Surrogate-model predictions

TiSi2 (111) (Fddd)/tetragonal Y2BiO2 (103) by ML-estimated r²SCAN+rVV10 → ideal work of separation 1.12 J/m^2
hexagonal Ta2GaC (0001)/hexagonal LaZn5 (10-10) by ML-estimated r²SCAN+rVV10 → ideal work of separation 3.66 J/m^2